Neither calculated nor measured, every value below is a machine-learned model's estimate of what the named method would find. Some random noise has been added.

Using estimated r2SCAN+rVV10, we find that the interfacial work of separation (both surfaces relaxed, impurity retained by the one that binds it more strongly) for Y(0001) deposited over a sheet density of 7.7e14 Ti atoms per cm² on tetragonal zirconia-type ZrO2(001) (remark: this method failed a lab check: a work of adhesion's change between two substrates) is 2.49 J/m2.
The estimated HSE06 neutral-pair binding energy for GaP (F-43m) containing a single Nb interstitial and Cl occupying one P site as nearest neighbours is 0.3 eV.
Modelling the Hf_i defect directly beside an empty Ce lattice site in fluorite CeO2 with estimated HSE06, one finds that the pair stabilization energy (energy saved by combining two neutral defects into a neutral complex) is about 8.69 eV.
Within the estimated r2SCAN approximation, the interfacial work of separation for Rh(001) on δ-MoN-type MoN(10-11) with 2.3e14 atoms/cm² of F where the two meet (remark: not checked against measurements) takes the value 1.9 J/m².
In this work, the separation energy per unit area (after relaxation, impurity kept on the side that minimizes the energy) for an overlayer of Al(001) on HfSi2(111) (C49 structure) with a sheet density of 3.9e14 Cl atoms per cm² at the buried interface (remark: not checked against measurements) at the estimated r2SCAN level is about 0.6 J/m2.
The predicted work of adhesion (energy per area to part the interface into relaxed surfaces, leaving the impurity where the energy is lower) for an overlayer of Pb(111) on molybdenum disilicide-type MoSi2(001) with 1.44 ML of H at the buried interface (remark: this method has passed no lab check, and failed one on pairs that react), using estimated r2SCAN+rVV10, is 0.5 J/m2.
For reference, the estimated HSE06 pair dissociation energy (energy needed to split the neutral pair into isolated neutral defects) for a single Cl adatom in the first coordination shell of the Te_Se substitutional defect in monolayer WSe2 is 1.1 eV.
The entry for the Zr interstitial at the interface of Rh2Si on Si(111) (remark: an idealized interface) records the estimated r2SCAN segregation energy (dopant energy at the best interface site minus that inside the semiconductor) as -3.34 eV.
Note on Sc at a site normally held by Si paired with one Ag atom in place of a host Si atom at nearest-neighbour distance in silicon: pair stabilization energy (energy saved by combining two neutral defects into a neutral complex) with estimated HSE06 is about 1.79 eV.
For a system consisting of one S atom in place of a host Si atom at the interface of SiGe(001) with an overlayer of amorphous ScTaO4 (remark: an idealized interface; a learned potential made the glass), the estimated r2SCAN bulk-to-interface transfer energy (dopant energy at the best interface site minus that in the semiconductor) is -2.02 eV.
Result for Mo(110) on berlinite-type AlPO4(10-12) with 6.7e14 atoms/cm² of C where the two meet (remark: not checked against measurements), estimated r2SCAN level, work of separation (relaxed, with the impurity staying on whichever surface gives the lower energy): about 0.5 J/m2.
Entry for rock salt-type VN(110) covered first with Zr at an areal density of 10.6 nm^-2 and then with Cu(001) (remark: this method has passed no lab check, and failed one on pairs that react): estimated r2SCAN+rVV10 relaxed work of separation (cost per unit area of detaching the film, with the impurity on the more favourable face) = 4.4 J/m².
Based on estimated HSE06, the pair binding strength (energy by which the neutral pair lies below its separate neutral constituents) for a single Si atom replacing Ge immediately neighbouring Al at an interstitial site in Ge (Fd-3m) is estimated at about 0.3 eV.
Question: For S at an interstitial site captured by a vacancy on the W sublattice in bulk 2H-WSe2, what is the neutral-pair binding energy (positive when the pair is more stable than its separate neutral parts) in estimated HSE06? Answer: about 2.1 eV.
For SrO-ended cubic perovskite-type SrTiO3(001) covered first with S at a dose of 3.3e14 cm^-2 and then with NiAl(110) (remark: not checked against measurements), the relaxed work of adhesion expected from estimated r2SCAN is 0.3 J/m².
In this work, the relaxed film-substrate work of separation for Cd(0001) bonded to molybdenum disilicide-type MoSi2(110) with 1/4 ML of Zr in between (remark: not checked against measurements) at the estimated r2SCAN level is 2.1 J/m2.
Checked the estimated r2SCAN+rVV10 work of separation (relaxed separated slabs minus the joined interface, per unit area, with the impurity on its preferred side) for Au(111) deposited over O at a coverage of 0.82 ML on X2 oxyorthosilicate-type Y2SiO5(-111) (remark: this method failed a lab check: a work of adhesion's change between two substrates) and got about 1.2 J/m².
